# Predictions of a model fitted to DFT for materials that may not exist (not first-principles results)

- Mg(0001)/rock salt-structured LiCl(110) stack: ML-r2SCAN+rVV10 (remark: this method failed a lab check) work of separation 0.28 J/m2
- La2PtO5 (C2/c): ML-r2SCAN meta-GGA ΔH$_{f}$ -2.59 eV atom⁻¹
- In$_{0.4375}$Al$_{0.0625}$Ga$_{0.5}$As$_{0.5}$P$_{0.5}$/Si$_{1-x}$Ge$_{x}$ (x = 0.875) heterostructure, pseudomorphic on Ge(001): ML-HSE06 + spin-orbit coupling (remark: this method failed a lab check) E$_{v}$(In$_{0.4375}$Al$_{0.0625}$Ga$_{0.5}$As$_{0.5}$P$_{0.5}$) - E$_{v}$(Si$_{0.125}$Ge$_{0.875}$) -0.62 eV
- CaSe(100)/LuN(100) heterojunction: ML-r2SCAN+rVV10 with HSE06 band edges E$_{v}$(CaSe) - E$_{v}$(LuN) -1.05 eV
- CuIn$_{5}$Si$_{4}$S$_{4}$ (C2), temperature: 300: ML-r2SCAN meta-GGA isotopically pure average lattice thermal conductivity at 300 K (r2SCAN, BTE) 4.5 W/m·K
- ScGe$_{2}$(001)/BeO(10-10) junction: ML-r2SCAN+rVV10 (remark: this method failed a lab check) work of separation 0.70 J/m2
- GeCrSbO$_{6}$ (P4$_{2}$nm): ML-HSE06 hybrid DFT electronic dielectric constant 4.22
- C$_{16}$H$_{16}$N$_{6}$ (P-1): ML-r2SCAN+rVV10 elastic shear modulus 5.4 GPa
- TaNi2Ga on CdS(000-1): ML-r2SCAN with HSE06 band edges (remark: this method failed a lab check) n-type Schottky barrier height 0.48 eV
- WSi$_{2}$N$_{4}$ monolayer on a ZrSiS electrode: ML-r2SCAN+rVV10 with HSE06 band edges (remark: this method failed a lab check) n-type Schottky barrier height 1.91 eV
- BaSrBe$_{6}$S$_{4}$O$_{4}$ (P-3m1): ML-DD-RSH-CAM with spin-orbit coupling estimated bandgap 5.04 eV
- monolayer arsenene on Pb(111): ML-r2SCAN+rVV10 unrelaxed work of separation W$_{sep}$ 0.41 J/m2